Estimated by a model fitted to DFT

Calculations on the Ta-terminated Ta2N (10−11)–Pd (001) interface with ML-r2SCAN+rVV10 (remark: this method has passed no lab check, and failed one on pairs that react) yield a W_sep of 5.33 J m⁻².
Calculations on emplectite BiCuS2 (001)/orthorhombic CaH2 (011) with ML-r2SCAN+rVV10 yield a W_sep of 1.17 J m⁻².
Calculations on C15 NdPt2 (100)/tetragonal Na2HgO2 (001) with ML-r2SCAN+rVV10 (remark: this method failed a lab check: work of separation) yield a W_sep of 1.32 J m⁻².
With ML-r2SCAN+rVV10, we obtain for cubic BeSe (100)/monoclinic HfZrO4 (001) [ferroelectric hafnia (100)] a W_sep of 2.18 J m⁻².
With ML-r2SCAN+rVV10, we obtain for cubic Cu3TaSe4 (100)/triclinic HfZrO4 (001) [baddeleyite (001)] a W_sep of 0.63 J m⁻².
With ML-r2SCAN+rVV10, we obtain for Cmcm TaB(001) on I41/amd TaBO4(110) (remark: this method failed a lab check: work of separation) a W_sep of 2.01 J m⁻².
Calculations on orthorhombic PdSi (011)/tetragonal ZrO2 (001) with ML-r2SCAN+rVV10 (remark: this method failed a lab check: work of separation) yield a W_sep of 1.37 J m⁻².
Calculations on Mg(0001) on ZnTiO3(10−14) (ilmenite structure) with ML-r2SCAN+rVV10 (remark: this method failed a lab check: a work of adhesion's change between two substrates) yield a W_sep of 1.2 J m⁻².
Calculations on tetragonal BiOF (001)/monoclinic CaGa4O7 (110) with ML-r2SCAN+rVV10 yield a W_sep of 1.15 J m⁻².
Calculations on cubic TiRu (111)/orthorhombic CoGe2 (201) with ML-r2SCAN+rVV10 yield a W_sep of 3.86 J m⁻².
With ML-r2SCAN+rVV10, we obtain for tetragonal TaP (001)/orthorhombic Ca2Sn (100) (remark: this method failed a lab check: work of separation) a W_sep of 2.2 J m⁻².
With ML-r2SCAN+rVV10, we obtain for C15 HfMo2 (110)/antifluorite Na2O (110) (remark: this method failed a lab check: work of separation) a W_sep of 2.28 J m⁻².